Surrogate-model predictions

cubic Ir(100) on a cubic LaMg(100) substrate by ML-predicted r2SCAN+rVV10 → work of separation 4.67 J/m²
cubic TiC(100) on a cubic LaRu₂(100) substrate by ML-predicted r2SCAN+rVV10 → work of separation 2.73 J/m²
tetragonal CdSnAs₂(100) on an orthorhombic Ba₂In₂O₅(100) substrate by ML-predicted r2SCAN+rVV10 → work of separation 2.06 J/m²
1T-PtTe₂(0001) on a B2 NdZn(111) substrate by ML-predicted r2SCAN+rVV10 → work of separation 1.96 J/m²
Pm-3m Ti3AlC(100) on P-6m2 MoP(0001) by ML-predicted r2SCAN+rVV10 → work of separation 5.1 J/m²
trigonal Sb₂Te(0001) on a cubic VH₂(110) substrate by ML-predicted r2SCAN+rVV10 → work of separation 0.87 J/m²
hexagonal NbN(101̄1) on a hexagonal NbAu₂(101̄0) substrate by ML-predicted r2SCAN+rVV10 → work of separation 4.46 J/m²
B₂O₃(011̄1) (trigonal boria type) with a Ce(111) overlayer by ML-predicted r2SCAN+rVV10 (remark: this method failed a lab check: a work of adhesion's change between two substrates) → work of separation 0.97 J/m²
hexagonal Y₅Ge₃(101̄0) on a cubic Laves phase YRh₂(110) substrate by ML-predicted r2SCAN+rVV10 → work of separation 3.51 J/m²
rhombohedral Pt₂Te₃(0001) on a hexagonal Hf₅Si₃(0001) substrate by ML-predicted r2SCAN+rVV10 → work of separation 2.09 J/m²
B1 LaBi(100) on a tetragonal CuGaSe₂(110) substrate by ML-predicted r2SCAN+rVV10 (remark: this method failed a lab check: work of separation) → work of separation 0.66 J/m²
Pm-3m VRh3(100) on Pnma IrGe(001) by ML-predicted r2SCAN+rVV10 → work of separation 4.06 J/m²
orthorhombic KCuO₂(010) on a tetragonal KrF₂(112) substrate by ML-predicted r2SCAN+rVV10 → work of separation 0.69 J/m²
P-6m2 NbN(10-10) on R-3m KErS2(0001) by ML-predicted r2SCAN+rVV10 (remark: this method failed a lab check: work of separation) → work of separation 0.41 J/m²
cubic HgF₂(110) on a tetragonal MnF₂(100) substrate by ML-predicted r2SCAN+rVV10 → work of separation 0.71 J/m²
Fd-3m ZrMo2(110) on P63/mmc Nb2AlC(0001) by ML-predicted r2SCAN+rVV10 → work of separation 4.54 J/m²
TaN(101̄0) (P6̄2m) on a face-centered cubic Ac(100) substrate by ML-predicted r2SCAN+rVV10 → work of separation 3.26 J/m²
Pm-3m MgAu(110) on Fd-3m ZrMo2(100) by ML-predicted r2SCAN+rVV10 → work of separation 3.09 J/m²
fcc Cu(110) on a monoclinic NbTe₂(101̄) substrate by ML-predicted r2SCAN+rVV10 → work of separation 1.05 J/m²
P63/mmc Na3P(10-10) on P-3m1 ZrS2(0001) by ML-predicted r2SCAN+rVV10 → work of separation 0.59 J/m²
cubic PdCu₃(110) on a cubic ScB₁₂(110) substrate by ML-predicted r2SCAN+rVV10 → work of separation 3.8 J/m²
α-Li₃N(101̄0) on a cubic SrZrO₃(100) substrate by ML-predicted r2SCAN+rVV10 → work of separation 1.85 J/m²
Fm-3m CoSi2(111) on P63/mmc Ti(10-10) by ML-predicted r2SCAN+rVV10 → work of separation 4.47 J/m²
cubic PbF₂(111) on a cubic GaSb(111)B substrate by ML-predicted r2SCAN+rVV10 → work of separation 0.42 J/m²
SiO₂(110) (I4̄2d) on an orthorhombic SiS₂(110) substrate by ML-predicted r2SCAN+rVV10 → work of separation 0.36 J/m²
cubic YbHg(110) on a cubic LaNi₂(110) substrate by ML-predicted r2SCAN+rVV10 → work of separation 2.38 J/m²
I4/mcm CuAl2(110) on P212121 BaGeO3(001) by ML-predicted r2SCAN+rVV10 (remark: this method failed a lab check: work of separation) → work of separation 1.04 J/m²
cubic Ca(100) on a tetragonal LaOCl(001) substrate by ML-predicted r2SCAN+rVV10 (remark: this method failed a lab check: work of separation) → work of separation 0.47 J/m²
P63/mmc WS2(0001) on Fddd RuGa2(001) by ML-predicted r2SCAN+rVV10 → work of separation 0.66 J/m²
4H-CdBr₂(0001) [4H polytype] on an orthorhombic InS(010) substrate by ML-predicted r2SCAN+rVV10 → work of separation 0.18 J/m²
tetragonal ZnSnP₂(110) on an orthorhombic perovskite YScO₃(100) substrate by ML-predicted r2SCAN+rVV10 → work of separation 1.29 J/m²
cubic CdS(110) on a rhombohedral KTbS₂(101̄4) substrate by ML-predicted r2SCAN+rVV10 → work of separation 0.6 J/m²